# Approximate values from a learned model for real and hypothetical materials (not first-principles results)

ML-r2SCAN predicts that La3Pd2BaIn3 [P-62m] has an interband ε2 (1.25 eV) of 28.2.

ML-r2SCAN gives Hf4GaSnB2 [P-6m2] an interband ε2 (1.25 eV) of 21.2.

ML-r2SCAN predicts that CaIrPd2 [Cmcm] has an interband ε2 (1.25 eV) of 30.9.

ML-r2SCAN predicts that Al8V2Rh11Au [P4/mmm] has an interband ε2 (1.25 eV) of 32.8.

ML-r2SCAN gives Ba3Au4Al [I4/mmm] an interband ε2 (1.25 eV) of 17.8.

ML-r2SCAN gives Sc3Zr2NbN6 [C2/m] an interband ε2 (1.25 eV) of 15.5.

ML-r2SCAN gives La2AuNi3Ga4 [P-4m2] an interband ε2 (1.25 eV) of 22.5.

ML-r2SCAN predicts that Ca6Zn2Al [Immm] has an interband ε2 (1.25 eV) of 25.2.

ML-r2SCAN gives InScAg2Sn2 [P3m1] an interband ε2 (1.25 eV) of 33.8.

ML-r2SCAN gives MgPt6Zn5 [Immm] an interband ε2 (1.25 eV) of 15.0.

ML-r2SCAN predicts that As5Sn [P-62m] has an interband ε2 (1.25 eV) of 30.9.

ML-r2SCAN gives Y5Si3Bi [P6_3/mcm] an interband ε2 (1.25 eV) of 20.5.

ML-r2SCAN predicts that Y2PdSi [Amm2] has an interband ε2 (1.25 eV) of 26.7.

ML-r2SCAN predicts that LaY3InCuAg2 [P-6m2] has an interband ε2 (1.25 eV) of 26.6.

ML-r2SCAN predicts that Mo3ZrGa2N2 [P3m1] has an interband ε2 (1.25 eV) of 30.9.

ML-r2SCAN gives VGeZrPt [I-4m2] an interband ε2 (1.25 eV) of 29.0.

ML-r2SCAN+rVV10 gives Hf2GaTe [Cmcm] an interband ε2 (1.25 eV) of 16.2.

ML-r2SCAN gives Zr8Al14Ru7Pt2Rh [P4/mmm] an interband ε2 (1.25 eV) of 22.7.

ML-r2SCAN gives LaZn15 [P-6m2] an interband ε2 (1.25 eV) of 54.4.

ML-r2SCAN predicts that La3Cu2Rh2Si4 [Fdd2] has an interband ε2 (1.25 eV) of 23.3.

ML-r2SCAN gives GaPd2O2 [P4/nmm] an interband ε2 (1.25 eV) of 8.3.

ML-r2SCAN predicts that CaIr6Ge3Si [P-6m2] has an interband ε2 (1.25 eV) of 25.2.

ML-r2SCAN gives MgCr4Cu7Se12 [I-4m2] an interband ε2 (1.25 eV) of 4.85.

ML-r2SCAN predicts that TiLiO [Cmce] has an interband ε2 (1.25 eV) of 15.4.